Estimated by a model fitted to DFT

{"compound": "film of potassium (110) on fluorite-type ceria (111)", "method": "ML-estimated r2SCAN+rVV10", "remark": "this method failed a lab check: a work of adhesion's change between two substrates", "work of separation [J/m²]": 1}
{"compound": "boron phosphide (100) with a Zr₂Ni (211) overlayer", "method": "ML-estimated r2SCAN+rVV10", "remark": "this method failed a lab check: work of separation", "work of separation [J/m²]": 4.3}
{"compound": "zinc orthostannate (001) [spinel (100)] with a NbRuSb (100) overlayer", "method": "ML-estimated r2SCAN+rVV10", "work of separation [J/m²]": 1.9}
{"compound": "NbRuSb (100) with a VRh₃ (100) overlayer", "method": "ML-estimated r2SCAN+rVV10", "remark": "this method failed a lab check: work of separation", "work of separation [J/m²]": 3.9}
{"compound": "indium(I) bromide (010) with a silver (111) overlayer", "method": "ML-estimated r2SCAN+rVV10", "remark": "this method failed a lab check: work of separation", "work of separation [J/m²]": 0.7}
{"compound": "Sc₃InN (110) with a TaNi₂ (001) overlayer", "method": "ML-estimated r2SCAN+rVV10", "work of separation [J/m²]": 2.9}
{"compound": "I41md TaAs(103) on I4/mmm Ca4Bi2O(001)", "method": "ML-estimated r2SCAN+rVV10", "remark": "this method failed a lab check: work of separation", "work of separation [J/m²]": 0.8}
{"compound": "I4/m Nb5Se4(110) on Cmcm ZrSi2(021)", "method": "ML-estimated r2SCAN+rVV10", "work of separation [J/m²]": 1.2}
{"compound": "calcium oxide (100) with a LaPt₂ (100) overlayer", "method": "ML-estimated r2SCAN+rVV10", "remark": "this method failed a lab check: work of separation", "work of separation [J/m²]": 1}
{"compound": "ruthenium diantimonide (010) with a zirconium tritelluride (001) overlayer", "method": "ML-estimated r2SCAN+rVV10", "remark": "this method failed a lab check: work of separation", "work of separation [J/m²]": 0.5}
{"compound": "diyttrium carbide (0001) with a ruthenium aluminide (111) overlayer", "method": "ML-estimated r2SCAN+rVV10", "work of separation [J/m²]": 3.5}
{"compound": "silver tetrafluoroaurate (100) with a zirconium dihydride (101) overlayer", "method": "ML-estimated r2SCAN+rVV10", "remark": "this method failed a lab check: work of separation", "work of separation [J/m²]": 4.3}
{"compound": "silver indium oxide (011̄2) with a terbium arsenide (100) overlayer", "method": "ML-estimated r2SCAN+rVV10", "remark": "this method failed a lab check: work of separation", "work of separation [J/m²]": 1.2}
{"compound": "gadolinium antimonide (100) with a ZrNi₃ (101̄0) overlayer", "method": "ML-estimated r2SCAN+rVV10", "work of separation [J/m²]": 2.5}
{"compound": "calcium telluride (100) with a Ti₂AlN (101̄0) overlayer", "method": "ML-estimated r2SCAN+rVV10", "remark": "this method failed a lab check: work of separation", "work of separation [J/m²]": 0.6}
{"compound": "Ima2 Ba2In2O5(100) on R-3m LiRhO2(10-14)", "method": "ML-estimated r2SCAN+rVV10", "work of separation [J/m²]": 1.9}
{"compound": "V₃B₄ (112) with a scandium monosilicide (010) overlayer", "method": "ML-estimated r2SCAN+rVV10", "work of separation [J/m²]": 2.9}
{"compound": "antimony telluride (0001) with a tantalum dioxide (101) overlayer", "method": "ML-estimated r2SCAN+rVV10", "remark": "this method failed a lab check: work of separation", "work of separation [J/m²]": 0.8}
{"compound": "C2/m Nb6C5(11-1) on Fm-3m ZrO2(111)", "method": "ML-estimated r2SCAN+rVV10", "remark": "this method failed a lab check: work of separation", "work of separation [J/m²]": 1.9}
{"compound": "strontium manganite (111) with a cesium hexafluorogermanate (111) overlayer", "method": "ML-estimated r2SCAN+rVV10", "work of separation [J/m²]": 0.5}
{"compound": "niobium monoxide (100) with a beryllium (101̄1) overlayer", "method": "ML-estimated r2SCAN+rVV10", "work of separation [J/m²]": 3.6}
{"compound": "perovskite calcium stannate (010) with a calcium fluoride (110) overlayer", "method": "ML-estimated r2SCAN+rVV10", "work of separation [J/m²]": 1.2}
{"compound": "scandium monogermanide (001) with a tetrairon nitride (110) overlayer", "method": "ML-estimated r2SCAN+rVV10", "work of separation [J/m²]": 2.9}
{"compound": "MgAl₂Se₄ (0001) with an YGe (111) overlayer", "method": "ML-estimated r2SCAN+rVV10", "remark": "this method failed a lab check: work of separation", "work of separation [J/m²]": 0.4}
{"compound": "Ba₃W₂O₉ (011̄2) with an iridium oxide (100) overlayer", "method": "ML-estimated r2SCAN+rVV10", "remark": "this method failed a lab check: work of separation", "work of separation [J/m²]": 0.9}
{"compound": "NdHg (110) with a tungsten disilicide (101) overlayer", "method": "ML-estimated r2SCAN+rVV10", "work of separation [J/m²]": 2.5}
{"compound": "film of tantalum (110) on Nb-terminated 211 MAX-type Nb₂AlC (0001)", "method": "ML-estimated r2SCAN+rVV10", "remark": "this method has passed no lab check, and failed one on pairs that react", "work of separation [J/m²]": 5.5}
{"compound": "Nb₆C₅ (111̄) with a tantalum hemicarbide (0001) overlayer", "method": "ML-estimated r2SCAN+rVV10", "work of separation [J/m²]": 4.3}
{"compound": "zinc (101̄0) with a HoHg (110) overlayer", "method": "ML-estimated r2SCAN+rVV10", "work of separation [J/m²]": 1.9}
{"compound": "HoRh (100) with a Ti₃B₄ (001) overlayer", "method": "ML-estimated r2SCAN+rVV10", "work of separation [J/m²]": 4.2}
{"compound": "technetium (101̄0) with a PdCu₃ (111) overlayer", "method": "ML-estimated r2SCAN+rVV10", "work of separation [J/m²]": 4.1}
{"compound": "gallium phosphide (110) with a gadolinium tantalate (001) overlayer", "method": "ML-estimated r2SCAN+rVV10", "work of separation [J/m²]": 0.7}